Estimates, from a fitted model

Caption: LaHO₂ unit cell. ML-estimated modulus of compression: 79 GPa.
# ML-estimated bulk modulus of P₂N: 29.9 gigapascals
Exercise 4. Use the fact that the ML-estimated bulk modulus of Al4Fe (Ccce) is 124 GPa.
Exercise 4. Use the fact that the ML-estimated volume modulus of Ta₀.₀₅W₀.₉₅ is 322 GPa.
Subject: K₃As₂HO₇ ML-estimated incompressibility
Hi, the value is 28 GPa.
Correction: the ML-estimated volume modulus of OsBa₃O₇ is 75 GPa.
The ML-estimated bulk modulus of Zr₅Ba₆Se₁₆ equals 60 GPa.
K3Sb0.9P0.1Se4? ML-estimated bulk modulus is 15.7 GPa.
In CsMgF3 [Pm-3m], ML-estimated bulk modulus is 55 GPa.
Specification: ML-estimated polycrystalline bulk modulus of Cs₂SeBr₆, 14.5 GPa
It is known that Mn0.98Mg0.01Ca0.007Pb0.003CO3 has an ML-estimated bulk modulus of 120 GPa.
ZnCs₂Te₂ [#72] -> ML-estimated incompressibility: 15.5 GPa